Rough figures, taken from calculations and perturbed at random

| formula | system | method | binding energy associated with Nb_Hf(0) + H_i(-1) → Nb_Hf–H_i(-1) [eV] |
|---|---|---|---|
| monoclinic HfO2 | Nb_Hf-H_i pair | approximate HSE06 | 0.5 |